Estimated by a model fitted to DFT

hexagonal GaN, Ge(Ga)-Be(i) by surrogate HSE06 -> pairing energy (> 0 is attractive) for Ge(Ga)^{+} + Be(i)^{2+} -> (Ge(Ga)–Be(i))^{3+} -1.04 eV
HfO2 [Pca21, #29], Be(Hf)-Nb(Hf) by surrogate HSE06 (remark: shallow levels aren't counted) -> E_c − ε(3−/2−) 1.21 eV
zincblende CdTe [F-43m, #216], interstitial phosphorus diffusion, +1 charge state by estimated HSE06 -> migration barrier 0.66 eV
monoclinic ZrO2 [P21/c, #14], Mg(Zr)-Na(i) by ML-estimated HSE06 -> pairing energy (> 0 is attractive) for Mg(Zr)^{0} + Na(i)^{+} -> (Mg(Zr)–Na(i))^{+} 0.53 eV
ordered ferroelectric Hf0.5Zr0.5O2 [Pc, #7], interstitial strontium diffusion, +2 charge state by estimated r²SCAN -> migration barrier 2.07 eV
θ-Al2O3 [C2/m, #12], Hf(Al)-Se(O) by surrogate HSE06 -> pairing energy (> 0 is attractive) for Hf(Al)^{-} + Se(O)^{0} -> (Hf(Al)–Se(O))^{-} 0.77 eV
4H-SiC [P63mc, #186], F(C)-Co(i) by ML-predicted HSE06 -> pairing energy (> 0 is attractive) for F(C)^{+} + Co(i)^{+} -> (F(C)–Co(i))^{2+} 0.66 eV
cubic diamond (C), B(C)-Sc(C) by ML-estimated HSE06 -> pairing energy (> 0 is attractive) for B(C)^{-} + Sc(C)^{0} -> (B(C)–Sc(C))^{-} 0.18 eV
h-BN, Be(B)-Hf(B) by estimated HSE06 (remark: shallow levels aren't counted) -> ε(0/+) − E_v 0.38 eV
wurtzite AlN, Hf(Al)-Ta(Al) by ML-HSE06 (remark: shallow levels aren't counted) -> ε(−/0) − E_v 4.98 eV
Si-I, Pd(Si)-Sb(Si) by estimated HSE06 (remark: shallow levels aren't counted) -> ε(0/+) − E_v 0.52 eV